Learned estimates of DFT results for real and hypothetical materials (not calculations):

an ML model of a dielectric-dependent hybrid + SOC run on SrHfO3/AgTaO3 heterojunction, strained to KTa0.5Nb0.5O3 (001) (remark: this method failed a lab check) finished: valence band lineup (SrHfO3 measured from AgTaO3) = -0.98 eV
ML-r2SCAN run on Ga on top of AlP(001) finished: interface energy = 0.66 J/m2
ML-r²SCAN+rVV10 with HSE06 band edges run on MoSi2(001)/Ta3N5(023) stack (remark: this method failed a lab check) finished: n-type SBH = 0.12 eV
ML-HSE06, on the structure from r²SCAN run on Hg3GeO4 (No. 1) finished: ion-clamped dielectric constant from the HSE06 hybrid functional = 4.65
ML-r²SCAN on a learned potential's paths run on Mo (Im-3m), Mo migration by the interstitial mechanism, path: the easiest finished: diffusion barrier = 0.06 eV
ML-r2SCAN run on Ta alloyed with H (T = 700 K) finished: GB segregation free energy = -0.60 eV
ML-r²SCAN+rVV10 run on (01-12)-oriented ZnNi surface (No. 166) finished: electron work function = 4.66 eV
ML-r2SCAN run on Cu3GeO5 (No. 194) finished: predicted band gap Eg = 0.00 eV